At the ML-r2SCAN+U level, VHfSbO<sub>6</sub> (P-31c) shows a predicted band-gap energy (incl. SOC) of 1.44 eV.
At the ML-r2SCANh level, In<sub>2</sub>EuSr<sub>5</sub>C<sub>12</sub>O<sub>21</sub> (P-6) shows a mean atomic volume of 14.0 A^3/atom.